Estimated by a model fitted to DFT

At the ML-HSE level, a substitutional W impurity at the Al site adjacent to a N interstitial (W_Al–N_i) in aluminium nitride shows an E_bind ((W_Al-N_i)^2+ from W_Al^2+ + N_i^0, isolated defects minus complex) of 2.11 eV.
According to estimated HSE, a C interstitial adjacent to a Ni interstitial (C_i–Ni_i) in magnesium monoxide (remark: shallow levels aren't counted) has a transition level ε(5+/4+) measured from the VBM of 0.55 eV.
According to ML-predicted HSE, a substitutional Se impurity at the O site adjacent to a K interstitial (Se_O–K_i) in rhombohedral lanthanum aluminium oxide (R-3c) (remark: shallow levels aren't counted) has a transition level ε(3+/+) measured from the VBM of 1.21 eV.
At the surrogate HSE level, a substitutional Sr impurity at the Ti site adjacent to an O interstitial (Sr_Ti–O_i) in rutile titanium(IV) oxide (P4_2/mnm) (remark: shallow levels aren't counted) shows a transition level ε(2+/+) measured from the VBM of 0.59 eV.